ML-r2SCAN shifted to the HSE06 gap predicts that Li2BiAsS4 (P2/m) has an ideal solar cell efficiency η (thickness L = 0.5 μm, direct absorption) of 15 %.

ML-r2SCAN gives BeEuBN₂O₉ (P2₁) a heat capacity per unit mass at constant volume and 298 K of 0.58 J/g·K.